Predictions of a model fitted to DFT for materials that may not exist (not simulated directly):

formula; symmetry; functional; estimated band gap [eV]
YCuAuSn2; P4/nmm, tetragonal; ML-r2SCAN meta-GGA; 0.0
C11H8N4; P21/m, monoclinic; ML-r²SCAN+rVV10; 2.7
Zr2SiO6; Cmce, orthorhombic; ML-r2SCAN meta-GGA; 4.0
GeNb2O7; R3, rhombohedral; ML-r²SCAN+rVV10; 3.3
Cr2Ag10Te18IrAu2; C2/m, monoclinic; ML-r²SCAN+rVV10; 0.0
Sr2NiSbAs; P1; ML-r²SCAN+rVV10; 0.0
RbGdPuCl6; P-31c, trigonal; ML-r²SCAN+rVV10; 0.3
Ba2Mg3Sc3In; Cm; ML-r2SCAN meta-GGA; 0.0
PdRh9Sn2; P4/mmm, tetragonal; ML-r2SCAN meta-GGA; 0.0
CsRbZrS3; C2/c, monoclinic; ML-r²SCAN+rVV10; 2.4
Lu2Cu2W3Re2; P63/mmc, hexagonal; ML-r²SCAN+rVV10; 0.0
La2PuZn2; C2/m, monoclinic; ML-r2SCAN meta-GGA; 0.0